Surrogate-model predictions

{"compound": "SiC", "space_group": "F-43m", "system": "interstitial In atoms, q = +1, 3C", "method": "estimated HSE06", "long-range migration barrier [eV]": 2.5}